Values estimated by a neural network (not first-principles results)

[ML-r²SCAN, quasi-harmonic to first order] Hf2TlC (space group P6_3/mmc, no. 194): r²SCAN orientation-averaged coefficient of linear thermal expansion at 300 K = 7 10⁻⁶/K
[ML-r²SCAN] amorphous Al48Hf30Fe22 oxide (remark: a learned potential made the glass): DC dielectric constant = 13
[ML-r²SCAN] CoSi/GaP(100) Schottky contact: γ_int = 1.8 J/m²
[an ML model of a dielectric-dependent hybrid with spin–orbit coupling] junction between LaScO3 and KTaO3 (substrate: Ca0.5Pb0.5Zr0.5Ge0.5O3(001)) (remark: this method failed a lab check): CBO (KTaO3 relative to LaScO3) = -2.6 eV